# Approximate values from a learned model for real and hypothetical materials (not calculations)

With ML-r²SCAN+rVV10 with HSE06 band edges, we obtain for S on Cd's site in CdS [P63mc] (remark: further charges may be stable) a transition level above valence band (+1/0) of 0.77 eV.